Estimated by a model fitted to DFT

When MgMoN2 (10-12) covered by Li (110) is calculated with ML-estimated r2SCAN+rVV10 (remark: this method failed a lab check: work of separation), the ideal work of separation is 2.2 J m-2.
We ran ML-estimated r2SCAN+rVV10 on LiPd (0001) covered by Ti3AlC (100) and found that its ideal work of separation is 3.6 J m-2.
We ran ML-estimated r2SCAN+rVV10 on the TiN (001)–NiSi2 (111) (fluorite structure) interface (remark: this method has passed no lab check, and failed one on pairs that react) and found that its ideal work of separation is 1.7 J m-2.
When the Al (111)–WO2 (111) (tugarinovite structure) interface is calculated with ML-estimated r2SCAN+rVV10 (remark: this method has passed no lab check, and failed one on pairs that react), the ideal work of separation is 2.1 J m-2.